{"compound": "Pb(111) on LaAlO3(10−10) (rhombohedral perovskite structure)", "method": "ML-r2SCAN+rVV10", "remark": "this method failed a lab check", "interfacial work of separation [J m⁻²]": 0.5}
{"compound": "Ta(110) on Nb2C(01−12) (anti-CdI2 structure)", "method": "ML-r2SCAN+rVV10", "remark": "this method failed a lab check", "interfacial work of separation [J m⁻²]": 4.2}
{"compound": "Nb (110) in contact with LiYF4 (101)", "method": "ML-r2SCAN+rVV10", "remark": "this method failed a lab check", "interfacial work of separation [J m⁻²]": 0.7}
{"compound": "Zr (0001) in contact with PdSi (011)", "method": "ML-r2SCAN+rVV10", "remark": "this method failed a lab check", "interfacial work of separation [J m⁻²]": 3.8}